Surrogate-model predictions

- hafnon, HfSiO4, 1NN complex of Ti at a site normally held by Si with Be substituting for Si: surrogate HSE06 (remark: shallow levels aren't counted) charge transition level (-2/-3) below the conduction band minimum 1.64 eV
- cubic Y2O3 (Ia-3), nearest-neighbor pair of a Zn atom occupying an Y site and Sc on the Y site: estimated HSE06 binding energy (positive if they attract) (Sc_Y(0) + Zn_Y(0) → Sc_Y–Zn_Y(0)) 0.26 eV
- rutile GeO2 (P42/mnm), complex of Ba replacing a Ge atom and a La atom occupying a Ge site: ML-HSE06 binding energy (positive if they attract) (Fermi level at the valence band's top) 1.06 eV
- wurtzite GaN, copper in place of one gallium atom next to the gallium vacancy: ML-HSE06 binding energy of the pair in charge state +1 1.47 eV
- rutile SnO2, Bi on interstitial sites in the +3 charge state: ML-r2SCAN activation energy for migration 1.49 eV
- α-Al2O3, La_Al substitution next to Sr replacing an Al atom: surrogate HSE06 (remark: shallow levels aren't counted) ε(+3/+2) referenced to the valence band edge 0.1 eV
- anatase TiO2, nearest-neighbor pair of a Be atom at an interstitial site and substitutional N on the O sublattice: estimated HSE06 binding energy, neutral complex from neutral partners 2.41 eV
- diamond-cubic Ge, interstitial Li atom and As on the Ge sublattice on neighbouring sites: ML-estimated HSE06 binding energy of the complex formed via As_Ge(+1) + Li_i(+1) → As_Ge–Li_i(+2) -0.33 eV
- 4H-SiC, single C interstitial and F occupying one C site side by side: ML-estimated HSE06 neutral-state association energy 4.99 eV
- hexagonal La2O3 (P-3m1), one K atom in place of a host La atom with the Zr-on-La substitution as its nearest neighbour: surrogate HSE06 (remark: shallow levels aren't counted) position of the +1/-1 level above the VBM 1.13 eV
- Hf0.5Zr0.5O2 in hafnia's polar orthorhombic form, with Hf and Zr in alternate (001) planes, 1NN complex of substitutional K on the Hf site with an extra Mn atom between lattice sites: ML-HSE06 (remark: shallow levels aren't counted) transition level above valence band (+2/+1) 1.45 eV
- diamond cubic Si (Fd-3m), Ag occupying one Si site in the first coordination shell of W on the Si sublattice: ML-HSE06 binding energy in the neutral charge state 2.22 eV
- β-Si3N4, 1NN complex of Sn at a site normally held by Si with a single H interstitial: surrogate HSE06 (remark: shallow levels aren't counted) -1/-3 level below the conduction band minimum 0.64 eV
- fluorite CaF2, Sc_Ca-Li_i pair: estimated HSE06 energy lowering upon pairing, Sc_Ca(-1) + Li_i(+1) → Sc_Ca–Li_i(0) 1.28 eV
- zinc-blende GaAs, nearest-neighbour pair of one Si atom in place of a host As atom and Al at a site normally held by Ga: surrogate HSE06 (remark: shallow levels aren't counted) (0/-1) level measured from the valence band maximum 0.01 eV
- monoclinic HfO2, Be on Hf's site next to interstitial Co: ML-estimated HSE06 binding energy (positive if they attract) (Be_Hf(-2) + Co_i(+2) → Be_Hf–Co_i(0)) 2.44 eV
- ZnS, substitutional Ga on the S sublattice diffusing with a S vacancy with charge +1, zinc-blende: ML-r2SCAN rate-limiting migration barrier 2.01 eV
- zinc-blende SiGe, In_Si substitutional defect and a single C interstitial side by side, an ordered alloy: estimated HSE06 binding energy (positive if they attract) (Fermi level at the valence band's top) 0.69 eV
- sinoite (Si2N2O), substitutional nitrogen on the oxygen sublattice next to a nitrogen atom at an interstitial site: surrogate HSE06 reaction energy gain for N_O(+1) + N_i(+1) → N_O–N_i(+2) 2.67 eV
- bulk 2H-WSe2, interstitial vanadium diffusion, q=+2: ML-predicted r2SCAN meta-GGA migration barrier 1.52 eV
- zinc-blende ZnTe, N_i(-3): ML-predicted r2SCAN migration barrier 1.4 eV
- α-quartz SiO2, substitutional Be on the Si sublattice next to an O atom at an interstitial site: ML-estimated HSE06 binding energy (positive if they attract) (Be_Si(-2) + O_i(0) → Be_Si–O_i(-2)) 0.65 eV
- wurtzite ZnO (P63mc), Nb on Zn's site next to interstitial H: ML-estimated HSE06 binding energy (positive if they attract) (Fermi level at the conduction band's bottom) -0.33 eV
- Ga2O3, Se_O bound to a nearest-neighbour O vacancy with charge +2, β-phase: surrogate HSE06 migration energy 2.32 eV
- MgO (Fm-3m), In_Mg-V_O pair: estimated HSE06 binding energy of the 0 complex 1.44 eV
- bixbyite In2O3, In-site Mo with an adjacent In vacancy in charge state -3: estimated HSE06 hopping barrier for long-range diffusion 2.76 eV
- crystalline InGaZnO4, with Ga and Zn ordered in rows, complex of Y at a site normally held by Zn and a single Si atom replacing In at nearest-neighbour separation: surrogate HSE06 binding energy for E_F pinned at the valence band's top -0.02 eV
- cubic BN, Nb at a B site paired with S replacing a N atom: estimated HSE06 binding energy (positive if they attract) (Nb_B(+2) + S_N(+1) → Nb_B–S_N(+3)) -1.72 eV
- monoclinic ZrO2 (P21/c), Ga substituting for O next to La in place of one Zr atom: ML-predicted HSE06 association energy for Ga_O(0) + La_Zr(-1) → Ga_O–La_Zr(-1) 0.56 eV
- cubic CdTe, La incorporated on the Cd sublattice adjacent to an interstitial vanadium atom: surrogate HSE complex binding energy for La_Cd⁺¹ + vanadium_i⁺¹ → (La_Cd–vanadium_i)⁺² (energy released on pairing) -0.1 eV
- YF3 (Pnma), Sn in interstitial configuration, q = +2, orthorhombic: estimated HSE06 migration barrier 1.4 eV
- wurtzite BeO, gallium at a beryllium site next to tungsten at a beryllium site: surrogate HSE06 neutral complex dissociation energy 1.5 eV